interface between LaPd₅ and CdZnTe₂(110) | ML-r²SCAN | interface energy: -0.2 J/m²
Fe31Ni9Cu6Si2 (P3m1) | ML-r²SCAN | estimated band gap: 0.0 eV
CoNa₂Se₂ (No. 72), neutral V_Se center, Se-rich conditions | ML-r²SCAN | formation energy: 3.4 eV
amorphous Si86Sc14 oxynitride with 14% N | an ML model of a learned potential | density: 2.5 g/cm³
MgNa₂Cl₄ (No. 55), (201) surface | ML-r²SCAN | ionization potential: 7.2 eV
interface between GdSi and 6H-SiC(0001) | ML-r²SCAN | interface energy: 1.9 J/m²
a-Co₆₈B₂₆Si₆ | ML-r²SCAN (remark: a learned potential made the glass) | formation energy: 0.0 eV/atom
CrNaCs₂O₄ (No. 142) | ML-r²SCAN+U | formation energy: -2.0 eV/atom
Nb₃GaN₆ (No. 8) | ML-r²SCAN | electron effective mass: 0.8 m_e
Bi(0001) coating on rock salt-structured NaF(110) | ML-r²SCAN+rVV10 with HSE06 band edges | electron barrier: 4.2 eV
SrK₂O₂ (No. 14) | ML-r²SCAN (remark: without LO-TO splitting) | highest zone-center phonon: 452 cm-1
Be2Sn2As3P (C2), Tm on Sn's site | ML-HSE06 (remark: further charges may be stable; 4f levels left out) | transition level above valence band (+1/0): 0.0 eV